These calculated values have been blurred a little, so none is exact

- monoclinic HfO2, (Nb_Hf + N_i) complex: approximate HSE06 (remark: Nb_Hf–N_i can rearrange into a lower defect; N_i(-3) can rearrange into a lower defect; the host may rearrange around N_i(-3); N_i can rearrange into a lower defect) pair binding energy (> 0 is attractive) for Nb_Hf (q = -1) + N_i (q = -3) ⇌ (Nb_Hf-N_i) (q = -4) -0.24 eV
- ordered Hf0.5Zr0.5O2 in Pc, point defect v_Zr, ordered alloy: approximate HSE06 (remark: v_Zr(0) can rearrange into a lower defect; the host may rearrange around v_Zr(0); the host may rearrange around v_Zr(-1); v_Zr can rearrange into a lower defect) E(-/0) - E_VBM 2 eV
- wurtzite AlN in P63mc, Be on Al's site next to Ca on Al's site: approximate HSE06 pair binding energy (> 0 is attractive) for Be_Al (q = -1) + Ca_Al (q = 0) ⇌ (Be_Al-Ca_Al) (q = -1) 0.71 eV
- SiC in P63mc, sulfur–vacancy pair moving on the silicon sublattice, 4H, -2 charge state: approximate HSE06 ΔEm for migration in the (0 0 1) plane 4.34 eV
- β-Ga2O3, (Cl_O + N_O) complex: approximate HSE06 (remark: Cl_O–N_O(+4) may not be converged) E(2+/4+) - E_VBM 0.81 eV
- baddeleyite (ZrO2), (F_O + Nb_Zr) complex: approximate HSE06 E_CBM - E(0/+) 1.41 eV
- ZrSiO4 in I41/amd, (F_O + P_Si) complex: approximate HSE06 (remark: some electrons of F_O–P_Si(-4) may be the host's own) E(4-/0) - E_VBM 5.82 eV
- HfSiO4 in I41/amd, (Si_Hf + Si_Hf) complex: approximate HSE06 pair binding energy (> 0 is attractive) for neutral defects 1.37 eV
- GaN (gallium nitride), (Al_Ga + H_i) complex: approximate HSE06 pair binding energy (> 0 is attractive) for Al_Ga (q = 0) + H_i (q = +1) ⇌ (Al_Ga-H_i) (q = +1) 0.41 eV
- alpha-Al2O3 in R-3c, (Y_Al + Zr_Al) complex: approximate HSE06 pair binding energy (> 0 is attractive) for Y_Al (q = 0) + Zr_Al (q = 0) ⇌ (Y_Al-Zr_Al) (q = 0) 0.28 eV